LaTa2MoPtO11 (Pmna, No. 53), (010) surface by ML-r²SCAN → mean in-plane tensile surface stress 1.04 N/m
Tm6In3Cu4Sn2 (P4/mbm), (100) surface by ML-r²SCAN → mean in-plane tensile surface stress 0.90 N/m
Nd2Sn(SO4)2(TeO3)2 (P-1), (001) surface by ML-r2SCAN+U → mean in-plane tensile surface stress 0.25 N/m
yttrium zirconium antimonide (YZrSb) (I4/mmm, No. 139), (110) surface by ML-r²SCAN → mean in-plane tensile surface stress 1.12 N/m
HoCoCu intermetallic (I-4, No. 82), (110) surface by ML-r²SCAN → mean in-plane tensile surface stress 1.17 N/m
iridium carbide (Ir3C4) (C2/m, No. 12), (010) surface by ML-r²SCAN → mean in-plane tensile surface stress 1.60 N/m
bismuth iridium sulfide (Bi3IrS6) (P2_1/m, No. 11), (001) surface by ML-r2SCAN+rVV10 → mean in-plane tensile surface stress 0.18 N/m
TbIr4Zn8 intermetallic (I4/mmm, No. 139), (211) surface by ML-r²SCAN → mean in-plane tensile surface stress 1.44 N/m
Si4Sn3Ge2As12 (P-1, No. 2), (100) surface by ML-r²SCAN → mean in-plane tensile surface stress 0.69 N/m
Ca2MnSnO6 (C2/m), (31-1) surface by ML-r²SCAN → mean in-plane tensile surface stress 0.96 N/m
Hf3Sn intermetallic (P4_2/n, No. 86), (110) surface by ML-r²SCAN → mean in-plane tensile surface stress 0.74 N/m
Mg3Sn2O7 (Cmc21), (110) surface by ML-r²SCAN → mean in-plane tensile surface stress 0.36 N/m
Ba3Bi4Sb2O12 (Cm, No. 8), (001) surface by ML-r²SCAN → mean in-plane tensile surface stress 0.19 N/m
V3GeO (Cmcm, No. 63), (011) surface by ML-r²SCAN → mean in-plane tensile surface stress 1.18 N/m
TlAgAs2O7 (Fm-3, No. 202), (211) surface by ML-r²SCAN → mean in-plane tensile surface stress 0.55 N/m
Ba2Ir3Al9 intermetallic (Cmcm, No. 63), (100) surface by ML-r²SCAN → mean in-plane tensile surface stress 1.61 N/m